formula; functional; remark; work of separation (WoS) [J/m2]
cubic InSb(110) deposited on cubic Au(111); ML-r²SCAN+rVV10; this method failed a lab check; 1.38
orthorhombic ZrO2(110) deposited on W(110) [Im-3m]; ML-r²SCAN+rVV10; this method failed a lab check; 2.37
cubic SrF2(110) deposited on tetragonal BaTiO3(100), coincidence cell 4; ML-r²SCAN+rVV10; this method failed a lab check; 1.14
trigonal Nd2O2Se(0001) deposited on tetragonal InGaP2(100) [zincblende (110)], coincidence cell 2; ML-r²SCAN+rVV10; this method failed a lab check; 0.74
orthorhombic FeAl6(100) deposited on tetragonal CuInSe2(110); ML-r²SCAN+rVV10; this method failed a lab check; 1.32
cubic Nb3Sn(100) deposited on tetragonal BaTe3(101), coincidence cell 2; ML-r²SCAN+rVV10; this method failed a lab check; 2.53
tetragonal ZnF2(110) deposited on tetragonal BaMoO4(001); ML-r²SCAN+rVV10; this method failed a lab check; 0.81
tetragonal Mo2N(001) deposited on cubic Co2FeSi(100); ML-r²SCAN+rVV10; this method failed a lab check; 4.95
cubic NiAl(110) deposited on cubic RbCl(110); ML-r²SCAN+rVV10; this method failed a lab check; 0.36
R-3m AgScO2(0001) on Pnma GdScO3(100); ML-r²SCAN+rVV10; this method failed a lab check; 1.45
hexagonal Ti(10-11) deposited on cubic GeTe(100); ML-r²SCAN+rVV10; this method failed a lab check; 2.95
tetragonal SrMoO4(001) deposited on monoclinic HfS3(001); ML-r²SCAN+rVV10; this method failed a lab check; 0.32
Pnma NiSi(111) on P-31m SrSb2O6(10-11); ML-r²SCAN+rVV10; this method failed a lab check; 1.95
trigonal MgAl2C2(10-11) deposited on tetragonal Cu2ZnSnSe4(001), coincidence cell 2; ML-r²SCAN+rVV10; this method failed a lab check; 1.22
Pmc21 AlGaN2(100) [wurtzite (11-20)] on Fm-3m NaF(100); ML-r²SCAN+rVV10; this method failed a lab check; 1.24
orthorhombic GdGaO3(001) deposited on hexagonal CdSe(10-10); ML-r²SCAN+rVV10; this method failed a lab check; 0.73
orthorhombic DyCl3(021) deposited on tetragonal BaSrTi2O6(100) [perovskite (110)]; ML-r²SCAN+rVV10; this method failed a lab check; 0.99
cubic CaF2(110) deposited on orthorhombic SrY2O4(001); ML-r²SCAN+rVV10; this method failed a lab check; 1.07
P63/m Nb3Se4(10-10) on I-42d CuInS2(101); ML-r²SCAN+rVV10; this method failed a lab check; 1.16
P63/mmc V2AlC(10-10) on P-4m2 Si3Ge(112) [diamond structure (110)]; ML-r²SCAN+rVV10; this method failed a lab check; 1.95
Fm-3m Rh(111) on Fd-3m ZnGa2O4(100); ML-r²SCAN+rVV10; this method failed a lab check; 1.96
I4/mmm Na4OI2(001) on Fm-3m Na2Se(110); ML-r²SCAN+rVV10; this method failed a lab check; 0.27
hexagonal Ni3N(0001) deposited on hexagonal WC(10-10); ML-r²SCAN+rVV10; this method failed a lab check; 5.27
cubic ZnTe(110) deposited on orthorhombic BaTiO3(010); ML-r²SCAN+rVV10; this method failed a lab check; 0.68
orthorhombic CaMnO3(010) deposited on hexagonal CdSe(11-20); ML-r²SCAN+rVV10; this method failed a lab check; 0.95
cubic Au(100) deposited on monoclinic ZrTe3(001); ML-r²SCAN+rVV10; this method failed a lab check; 0.99
P4/mmm NbIr(110) on C2/m TaSb2(10-1), fit 2; ML-r²SCAN+rVV10; this method failed a lab check; 2.62
Immm K2PtS2(011) on P63/mcm Ti5Si3(10-10); ML-r²SCAN+rVV10; this method failed a lab check; 1.72
trigonal SrMg2Bi2(0001) deposited on orthorhombic LaFeO3(110); ML-r²SCAN+rVV10; this method failed a lab check; 1.20
cubic GaSb(110) deposited on cubic CsF(100); ML-r²SCAN+rVV10; this method failed a lab check; 0.14
tetragonal ZrS(001) deposited on orthorhombic Ag2SeO4(001); ML-r²SCAN+rVV10; this method failed a lab check; 1.80
orthorhombic Au2O3(100) deposited on tetragonal Ba2ZrO4(001); ML-r²SCAN+rVV10; this method failed a lab check; 1.44